Estimates, from a fitted model

ML-estimated band gap [eV]:
RbTmTiO₄ | 3.90
Sn₀.₀₇Ba₀.₉₃S | 3.18
Ba₂PbO₂F₂ | 3.69
Ag₂Ba(SnSe₃)₂ | 1.44
ordered Ga₃Zn₅Te₅.₅Se₅.₅Ag₃ | 1.53
Sr₃Cd₂(BrO₂)₂ | 3.16
KSb₀.₆₃As₀.₃₇S₂ | 1.95
EuPb₂BrF₅ | 3.18
HgBr₀.₆I₀.₄ (I4/mmm) | 2.45
GdGa₃S₆ | 2.80
Ca₂Al₀.₂Ga₀.₈SiN | 0.75
Si₂.₄₅Ge₀.₅₅Bi₄S₁₂ | 1.69
K0.5Rb0.5TmS2 | 3.91
Cd₇SnO₁₂ | 2.58
RbYHgSe3 (Cmcm) | 2.43
Mn0.02Cd0.98Se | 1.85